Rough figures, taken from calculations and perturbed at random.

The table lists the approximate r2SCAN energy of segregation per defect for a (20-21) grain boundary in Ru with O in hole 3 as about -1.00 eV.
The value we adopt for the approximate r²SCAN+rVV10 separation work of TlI(010) deposited on SiC2N4(111) is about 0.6 J/m^2.
What does approximate r²SCAN (VASP, relaxed) give for the change in electron Schottky barrier height of the P-on-Si defect in atomic layer 3 (site 1, next to 4 Si atoms) of the Si/amorphous Pt0.50Si0.50 junction, sample 3? -0.68 eV.
In the approximate HSE06 description of a missing O atom neighboring a B-on-Si substitution in Si2N2O (Cmc21), the E_b for Fermi energy at mid-gap (positive if bound) is about 0.37 eV.
For Ti interstitial migration in ZrSiO4 (I41/amd, zircon-type, charge state +4) (remark: In r2SCAN a form with the displaced host atom further from the guest, or the host further rearranged, lies up to 0.6 eV below the lowest compact form), we find the approximate HSE06 barrier to migration in the [0 0 1] direction to be 0.3 eV.
In this work, the E_b for Fermi energy at the valence band edge (positive if bound) for a missing O atom neighboring a Mg-on-Cu substitution in cuprite (Cu2O) (remark: Mg_Cu–v_O(+1) has rearranged away from the named sites) at the approximate HSE06 level is 0.24 eV.
The Schottky barrier to the valence band that approximate r²SCAN+rVV10 with HSE06 band edges assigns to an AuSn4(001) contact to Al4C3(0001) (remark: this method failed a lab check: a barrier's change between two metals on one substrate) is 1.97 eV.
The entry for a Li-on-Ga substitution neighboring a Hf-on-Ga substitution in β-Ga2O3 (C2/m) records the approximate PBE0 E_b for Hf_Ga• + Li_Ga′′ ⇌ (Hf_Ga–Li_Ga)′ (positive if bound) as 1.3 eV.
In approximate HSE06, the metastable acceptor level (0/−) below E_c associated with a N-on-O substitution neighboring a C-on-O substitution in β-Ga2O3 (C2/m) is 1.79 eV.
The entry for a missing Mg atom in MgO (Fm-3m) records the approximate HSE06 donor level (+/0) above E_v as 0.34 eV.
The predicted VBM of PtSe2 relative to HfNCl for a vertical HfNCl/PtSe2 heterostructure of monolayers (remark: this method failed a lab check: barrier for holes), using approximate r²SCAN+rVV10 with HSE06 band edges, is 2.00 eV.
If you need the E_b for neutral defects (positive if bound) for a missing Zr atom neighboring a Ge-on-Zr substitution in baddeleyite (ZrO2) (remark: the host may rearrange around Ge_Zr–v_Zr(0); the host may rearrange around v_Zr(0); v_Zr can rearrange into a lower defect), approximate HSE06 gives about 0.6 eV.
[approximate HSE06] The E_b for neutral defects (positive if bound) for a vacancy of O next to interstitial H in HfSiO4 (I41/amd) is about 1.88 eV.
If approximate HSE06 is used for In migration by the interstitial mechanism in LiTaO3 (R3c, rhombohedral, charge +3), the resulting migration energy in the (0 0 1) plane is 4.04 eV.
As for a Σ9(221) grain boundary in Co with P at interstitial site 1, the energy of segregation per defect with approximate r²SCAN (Ansatz, mesh ang: 32) comes out at about -0.53 eV.
Estimated barrier to migration in the [0 0 1] direction for diffusion of the F_O-v_O complex in HfO2 (Pca21, polar orthorhombic, charge state +3) (remark: The guest and the vacancy have formal charges of one sign, so they may repel, and be kept together only by the definition) (approximate r2SCAN): about 0.4 eV.
